Task: estimate the ML-DFT-HSE06 result for LiIn2PSe2 (space group Cc).
Answer: formation energy -0.76 eV per atom

Task: estimate the ML-DFT-r2SCAN result for monoclinic Sr4Ba2Ge9O24 (space group C2).
Answer: static dielectric constant 10.4

Task: estimate the ML-DFT-r2SCAN result for orthorhombic TiPd2O6 (space group Pnnm).
Answer: bulk modulus 213 GPa

Q: What does ML-DFT-r2SCAN give for a (001)-oriented surface of tetragonal Al4CoY2Ge2 (space group I4/mmm)?
A: The adsorption energy of H2O by r2SCAN is -0.77 eV.

Q: What does ML-HSE06 + spin-orbit coupling give for Al0.875Ga0.125As/Al0.4375Ga0.5625As on AlAs0.875P0.125(001) (remark: this method failed a lab check)?
A: The hole barrier from the first layer into the second is -0.26 eV.

Task: estimate the ML-DFT-r2SCAN result for a Mg3Sn gate electrode on amorphous Al2O3 (remark: a learned potential made the glass).
Answer: unrelaxed work of separation 1.59 J/m²

Task: estimate the ML-DFT-r2SCAN result for a (101)-oriented surface of orthorhombic Pt4Mg2Si3 (space group Cmce).
Answer: work function 4.56 eV

Q: What does ML-DFT-r2SCAN give for tetragonal VPtO4 (space group I41md) (at a temperature of 300 K)?
A: The isotopically pure lattice thermal conductivity is 21.2 W/(m K).